Estimated by a model fitted to DFT

At the estimated hybrid DFT (HSE06) level, the I–Cu complex (I_O–Cuᵢ) in sapphire (Al₂O₃) (remark: shallow levels aren't counted) shows a (3+/2+) CTL above the VBM of 2.3 eV.

At the ML-estimated hybrid DFT (HSE06) level, I on O's site next to a vacancy of O in monoclinic HfO2 in P21/c (remark: shallow levels aren't counted) shows a (2-/3-) CTL above the VBM of 5.61 eV.

At the ML-predicted hybrid DFT (HSE06) level, the B–Fe complex (B_C–Feᵢ) in 4H-SiC in P6₃mc, hexagonal (remark: shallow levels aren't counted) shows a (+/0) CTL above the VBM of 1.23 eV.

According to surrogate hybrid DFT (HSE06), the Li–Te complex (Li_Ga–Te_O) in monoclinic Ga₂O₃ (remark: shallow levels aren't counted) has a (-/2-) CTL above the VBM of 2.82 eV.

According to ML-predicted hybrid DFT (HSE06), the Al–Sr complex (Al_Zn–Sr_Ga) in InGaZnO₄ in P2/m, monoclinic (ordered arrangement of the alloy atoms) (remark: shallow levels aren't counted) has a (+/0) CTL above the VBM of 0.43 eV.

At the estimated hybrid DFT (HSE06) level, the Lu–N complex (Lu_Zr–N_O) in monoclinic ZrO₂ (remark: shallow levels aren't counted) shows a (6+/4+) CTL above the VBM of 0.34 eV.

According to surrogate hybrid DFT (HSE06), the H–O complex (Hᵢ–Oᵢ) in GaAs (remark: shallow levels aren't counted) has a (+/-) CTL above the VBM of 1 eV.

At the ML-predicted hybrid DFT (HSE06) level, Be on Al's site next to C on Al's site in wurtzite AlN in P63mc (remark: shallow levels aren't counted) shows a (0/2-) CTL above the VBM of 4.52 eV.

According to estimated hybrid DFT (HSE06), the S–Fe complex (S_O–Feᵢ) in alpha-quartz SiO₂ in P3₂21, trigonal (remark: shallow levels aren't counted) has a (0/-) CTL above the VBM of 7.43 eV.

At the surrogate hybrid DFT (HSE06) level, the Ge–Be complex (Ge_Ga–Beᵢ) in GaN (remark: shallow levels aren't counted) shows a (3+/+) CTL above the VBM of 2.68 eV.

At the ML-predicted hybrid DFT (HSE06) level, the Be–Cu complex (Be_C–Cuᵢ) in cubic diamond (C) (remark: shallow levels aren't counted) shows a (+/0) CTL above the VBM of 0.56 eV.

According to ML-hybrid DFT (HSE06), the Te–Cr complex (Te_Si–Crᵢ) in Si (remark: shallow levels aren't counted) has a (+/0) CTL above the VBM of 1.1 eV.